Estimates, from a fitted model

# ML-estimated thermal conductivity k [W/(m K)]
YAgSe2 (Fm-3m) = 1.0
MgSnNTa = 22
Tb2TlP3 = 2.3
KAgTe = 1.0
Li2RuMoO6 = 2.9
Mg2PbO4 = 5.7
CsAg2F3 = 0.47
Bi2.2As0.8S2 = 0.71
PdS1.9Se0.1 = 24
HfSbRh = 10
SbBrO = 1.5
KAuS4 (P21/m) = 1.4
BaCdSe2 (Pnma) = 1.0
SrAs2Be2 = 9
Li0.73Ag0.27InSe2 = 1.8
SnGeTe3 = 1.2